Surrogate-model predictions for real and hypothetical materials

With ML-r²SCAN+rVV10 and r²SCAN, we obtain for As5Cs6In3 [#4] an electron polaron binding energy of 11 meV.
With ML-r²SCAN, we obtain for Cs4K2In6Sb6O21 [Pmm2] an electron polaron binding energy of 122 meV.
With ML-r²SCAN, we obtain for CaHg2O6Te [#10] an electron polaron binding energy of 83 meV.
With ML-r²SCAN+rVV10 and r²SCAN, we obtain for Se2TlTm [#166] an electron polaron binding energy of 45 meV.
Calculations on BKN4Rb2Sn [#139] with ML-r²SCAN yield an electron polaron binding energy of 82 meV.
With ML-r²SCAN, we obtain for zirconium(IV) carbonate (Zr(CO3)2) [#14] an electron polaron binding energy of 246 meV.
Calculations on Ag3S4V [#15] with ML-r²SCAN yield an electron polaron binding energy of 23 meV.
Calculations on H6KO6PbRb [#148] with ML-r²SCAN yield an electron polaron binding energy of 144 meV.
Calculations on Al2O9Si3 [#176] with ML-r²SCAN+rVV10 and r²SCAN yield an electron polaron binding energy of 178 meV.
Calculations on CsLi6O6Ta [#166] with ML-r²SCAN yield an electron polaron binding energy of 305 meV.
With ML-r²SCAN+rVV10 and r²SCAN, we obtain for Sr6GaCuSn4TeS9 [P-1] an electron polaron binding energy of 36 meV.
Calculations on GeAs2S6 [R3] with ML-r²SCAN+rVV10 and r²SCAN yield an electron polaron binding energy of 18 meV.
Calculations on potassium tetrabromozincate (K2ZnBr4) [#139] with ML-r²SCAN yield an electron polaron binding energy of 79 meV.
Calculations on Mg2In2O5 [Pnma] with ML-r²SCAN yield an electron polaron binding energy of 90 meV.
With ML-r²SCAN, we obtain for HfBPN4 [Cmcm] an electron polaron binding energy of 110 meV.
With ML-r²SCAN+rVV10 and r²SCAN, we obtain for K2Po4Rb2Zr [#62] an electron polaron binding energy of 38 meV.